Machine-learning estimates (not calculations)

| compound | space group | case | functional | formation enthalpy [eV] |
|---|---|---|---|---|
| B2 Ge7 Sr3 | R-3m, no. 166 | neutral Sr vacancy, Sr-rich limit | ML-r2SCAN | 2.95 |
| TiNb10Co3W | P-31m | neutral Co vacancy, Co-rich | ML-r2SCAN | 2.28 |
| Li25Zr12CN23 | Cm | neutral N vacancy, N-rich | ML-r2SCAN | 4.17 |
| Cd1 S2 Se4 Si1 Sr1 Ti1 | P-1, no. 2 | neutral Se vacancy, Se-rich limit | ML-r2SCAN+rVV10 | 1.75 |
| Li2CdSnTe2Se2 | C2 | neutral Li vacancy, Li-rich | ML-r2SCAN+rVV10 | 2.80 |
| C10H22N2O4Zn | C2/c, no. 15 | neutral O vacancy, O-rich limit | ML-r2SCAN+rVV10 | 3.57 |
| Ba2 O8 Si2 Sn1 | P4bm, no. 100 | neutral O vacancy, O-rich limit | ML-r2SCAN+U | 3.66 |
| intermetallic Y5Co2Bi | I4/mcm, no. 140 | neutral Y vacancy, Y-rich limit | ML-r2SCAN | 1.34 |
| AlB2-type CaB2 | - | neutral Ca vacancy, Ca-rich limit | ML-r2SCAN | 3.00 |
| CsRbAgIn3Te6 | C2/c | neutral In vacancy, In-rich | ML-r2SCAN+rVV10 | 2.56 |
| Eu1 P1 Sb1 | P4/nmm, no. 129 | neutral P vacancy, P-rich limit | ML-r2SCAN+rVV10 | 1.25 |
| Y6Sb2Zn | Immm | neutral Zn vacancy, Zn-rich | ML-PBEsol | 1.69 |
| Ca5Th3C8 (calcium thorium carbide) | R-3m, no. 166 | neutral C vacancy, C-rich limit | ML-r2SCAN | 0.84 |
| Pb2ZnNiO5 (lead zinc nickel oxide) | Pmc21, no. 26 | neutral O vacancy, O-rich limit | ML-r2SCAN+U | 1.14 |
| Li6Hg2O (lithium mercury oxide) | Fm-3m, no. 225 | neutral O vacancy, O-rich limit | ML-r2SCAN | 5.79 |
| Au6AlGe (gold aluminum germanide) | I4/mmm, no. 139 | neutral Au vacancy, Au-rich limit | ML-r2SCAN | 0.18 |
| Hf3TiN5 | Cm | neutral N vacancy, N-rich | ML-r2SCAN | 3.73 |
| Ba3YIn3Pt2O13 | P4/nmm | neutral O vacancy, O-rich | ML-r2SCAN | 2.70 |
| Sb4 Si3 Sr1 | Pnma, no. 62 | neutral Sb vacancy, Sb-rich limit | ML-r2SCAN+rVV10 | 1.52 |
| intermetallic Ir3Fe | Pm-3n, no. 223 | neutral Ir vacancy, Ir-rich limit | ML-r2SCAN | 1.64 |
| Sc23C6 (scandium carbide) | Fm-3m, no. 225 | neutral C vacancy, C-rich limit | ML-r2SCAN | 2.03 |
| ordered GaAs0.5P0.5 | P-4m2, no. 115 | neutral P vacancy, P-rich limit | ML-r2SCAN | 3.98 |
| intermetallic MoMg | Pmma, no. 51 | neutral Mg vacancy, Mg-rich limit | ML-r2SCAN | 1.60 |
| Ba3Ho2O6 (barium holmium oxide) | I4/mmm, no. 139 | neutral Ba vacancy, Ba-rich limit | ML-r2SCAN | 7.51 |
| Cu1 Li1 Ni1 Sb2 Zn1 | I212121, no. 24 | neutral Sb vacancy, Sb-rich limit | ML-r2SCAN | 2.21 |
| K2PdSe2 (potassium palladium selenide) | Immm, no. 71 | neutral Se vacancy, Se-rich limit | ML-r2SCAN | 2.71 |
| intermetallic LaMgIn4 | F-43m, no. 216 | neutral Mg vacancy, Mg-rich limit | ML-r2SCAN | 0.24 |
| SrThN (strontium thorium nitride) | I4/mmm, no. 139 | neutral N vacancy, N-rich limit | ML-r2SCAN | 3.87 |
| Nb2GeN | Cmcm | neutral N vacancy, N-rich | ML-r2SCAN | 2.24 |
| BaRaLuScO5 | P21/c | neutral O vacancy, O-rich | ML-r2SCAN | 6.58 |
| Mg2Rh5GdB2 (magnesium rhodium gadolinium boride) | P4/mbm, no. 127 | neutral Mg vacancy, Mg-rich limit | ML-r2SCAN | 3.00 |
| Ag1 O3 S1 | P321, no. 150 | neutral O vacancy, O-rich limit | ML-r2SCAN | 2.10 |